ML-r2SCAN+rVV10 predicts that Cmm2 V2MoO8(010) on P63/mmc BN(0001) (remark: this method failed a lab check) has a work of separation of 0.25 J/m².
ML-r2SCAN+rVV10 predicts that an orthorhombic Al4CO4(010)/hexagonal WS2(0001) junction (remark: this method failed a lab check) has a work of separation of 0.22 J/m².
ML-r2SCAN+rVV10 gives a triclinic HfZrO4(001) [baddeleyite (001)]/cubic BaNbO3(100) junction (remark: this method failed a lab check) a work of separation of 2.30 J/m².
ML-r2SCAN+rVV10 predicts that a TaN(11-20) [P-6m2]/trigonal BaZnO2(01-12) junction (remark: this method failed a lab check) has a work of separation of 2.83 J/m².